Task: estimate the ML-r²SCAN result for Sr2GaSbP [P21/m].
Answer: bulk elastic modulus 35 GPa

Task: estimate the ML-r2SCAN+rVV10 result for the (013) surface of Be2ZrTiTe2 [Amm2].
Answer: E_surf 0.8 J/m²

Task: estimate the ML-HSE result for Ga2ZnBeSeO7 (1 0 0) [Pna21] (from the bulk band edges).
Answer: IP 7.9 eV

Q: What does ML-HSE06 with spin–orbit coupling give for the In0.75Ga0.25As/In0.5Ga0.5As0.875P0.125 interface on a (001) In0.8125Ga0.1875As substrate (remark: this method failed a lab check)?
A: The Ec(second layer) - Ec(first layer) is 0.2 eV.

Q: What does ML-r2SCAN+U give for CrK2CsCl6 [P21/m] (T = 300 K)?
A: The lattice thermal conductivity without isotope scattering is 0.5 W/(m·K).

Task: estimate the ML-r²SCAN result for Hf3Ni2Cu [Cmmm].
Answer: rigidity modulus 43 GPa

Q: What does ML-r²SCAN give for Al2Zn3Te6 [C2]?
A: The hole effective mass is 0.6 m_e.

Q: What does ML-HSE06 with spin–orbit coupling give for Si0.75Ge0.21875Sn0.03125/Al0.4375Ga0.5625As0.0625Sb0.9375 on GaAs(110) (remark: this method failed a lab check)?
A: The Ev(first layer) - Ev(second layer) is -0.8 eV.

Task: estimate the ML-r2SCAN with HSE06 band edges result for Zn incorporated on the Si sublattice in CdBeSi2P4 [I-4] (remark: further charges may be stable).
Answer: (0/1−) CTL above the VBM 0.3 eV

Task: estimate the ML-r2SCAN+rVV10 result for Ni6AlLiAs4 [Fm-3m].
Answer: bulk elastic modulus 152 GPa

Q: What does ML-r²SCAN give for melt-quenched amorphous Ga2O3-SiO2-Nb2O5-HfO2 (26.4 mol% SiO2, 11.6 mol% Nb2O5 and 8.3 mol% HfO2, balance Ga2O3) (remark: a learned potential made the glass)?
A: The static relative permittivity is 11.

Task: estimate the ML-r2SCAN+D3 result for amorphous As17Te83 (remark: a learned potential made the glass).
Answer: ΔEf 0.1 eV atom⁻¹

Task: estimate the ML-r2SCAN and r2SCAN+rVV10 result for TmRbS2 [P63/mmc].
Answer: static dielectric constant ε0 10

Task: estimate the ML-r²SCAN result for KSbO3-type potassium bismuthate (1 0 0).
Answer: IP 5.0 eV

Task: estimate the ML-HSE result for a vacancy on the O sublattice in lanthanum scandate [Pnma] (remark: further charges may be stable).
Answer: (1+/0) CTL above the VBM 4.2 eV

Q: What does ML-r2SCAN+rVV10 give for CaZn2As2(0001) [P-3m1] on MgF2(110) [P42/mnm] (remark: this method failed a lab check)?
A: The work of separation (WoS) is 0.4 J/m².